compound & method & remark & ΦBn [eV] \\
\hline
Y3Au2 on 3C-SiC(001) & ML-r²SCAN with HSE06 band edges & this method failed a lab check & 0.39 \\
ZnTe(110) with a ScCo overlayer & ML-r²SCAN with HSE06 band edges & this method failed a lab check & 0.74 \\
Au3Cu on GaAs(110) & ML-r²SCAN with HSE06 band edges & this method failed a lab check & 0.81 \\
AlGaN₂(10-10) with a Ca₅Si₃ overlayer & ML-r²SCAN with HSE06 band edges & this method failed a lab check & 1.86 \\
ZrIr2 on AlP(001) & ML-r²SCAN with HSE06 band edges & this method failed a lab check & 0.53 \\
α-Ga₂O₃(0001) with a Rh₂Si overlayer & ML-r²SCAN with HSE06 band edges & this method failed a lab check & 1.00 \\
AlGaAs₂(001) with an YCu₂ overlayer & ML-r²SCAN with HSE06 band edges & this method failed a lab check & 0.56 \\
TaNi2 on SiGe(110) & ML-r²SCAN with HSE06 band edges & this method failed a lab check & 0.65 \\
c-BN(001) with a PdGa overlayer & ML-r²SCAN with HSE06 band edges & this method failed a lab check & 3.21 \\
4H-SiC(000-1) with a Ta overlayer & ML-r²SCAN with HSE06 band edges & this method failed a lab check & 0.80 \\
CdZnTe₂(110) with a MnSi overlayer & ML-r²SCAN with HSE06 band edges & this method failed a lab check & 0.58 \\
Ge(100) with a CoAl overlayer & ML-r²SCAN with HSE06 band edges & this method failed a lab check & 0.53 \\
4H-SiC(000-1) with a TaIr₃ overlayer & ML-r²SCAN with HSE06 band edges & this method failed a lab check & 1.08 \\
GaN(0001) with a Bi overlayer & ML-r²SCAN with HSE06 band edges & this method failed a lab check & 0.67 \\
AlN(0001) with a ScRh₃ overlayer & ML-r²SCAN with HSE06 band edges & this method failed a lab check & 3.12 \\
Ge(100) with a TaTe₂ overlayer & ML-r²SCAN with HSE06 band edges & this method failed a lab check & 0.60 \\
Fe3Si on Ge(001) & ML-r²SCAN with HSE06 band edges & this method failed a lab check & 0.53 \\
diamond(110) with a Hf₂Si overlayer & ML-r²SCAN with HSE06 band edges & this method failed a lab check & 4.30 \\
AlGaSb₂(001) with a CoSn₂ overlayer & ML-r²SCAN with HSE06 band edges & this method failed a lab check & 0.51 \\
c-BN(110) with a PtSb overlayer & ML-r²SCAN with HSE06 band edges & this method failed a lab check & 2.70 \\
SiGe(100) with a ScZn overlayer & ML-r²SCAN with HSE06 band edges & this method failed a lab check & 0.29 \\
ZnO(10-10) with a RhO₂ overlayer & ML-r²SCAN with HSE06 band edges & this method failed a lab check & 1.15 \\
6H-SiC(0001) with a WB overlayer & ML-r²SCAN with HSE06 band edges & this method failed a lab check & 1.09 \\
diamond(110) with a ScAl₃ overlayer & ML-r²SCAN with HSE06 band edges & this method failed a lab check & 4.29 \\